ML estimates for real and hypothetical materials.

1. cubic FeCo (110) on a tetragonal Nb5Te4 (110) substrate: ML-r2SCAN+rVV10 (remark: this method failed a lab check) interface separation energy 1.84 J/m²
2. Hg2Si2O7 (space group C2/m): ML-r2SCAN+U m_e* 0.97 mₑ
3. In0.4375Ga0.5625P/In0.9375Ga0.0625P on InP(001): ML-HSE06+SOC (remark: this method failed a lab check) conduction-band edge of In0.9375Ga0.0625P above that of In0.4375Ga0.5625P -0.19 eV
4. PdBi2 contact to 1L MoTe2: ML-r2SCAN+rVV10 unrelaxed W_sep 0.35 J/m²
5. Sn2Ag4CaSrSe8 (space group I-4): ML-r2SCAN and r2SCAN+rVV10 optical dielectric constant 7.11
6. Mg0.8B0.2OxNy glass (N/(N+O) = 0.79): ML-r2SCAN+rVV10 (remark: a learned potential made the glass) formation energy -1.38 eV atom⁻¹
7. W9Re (space group R-3m), (01-18) surface: ML-r2SCAN work function Φ 4.81 eV
8. CrYI2 (space group C2/m), neutral V_Y center, yttrium chemical potential at its upper limit: ML-r2SCAN E_f 1.81 eV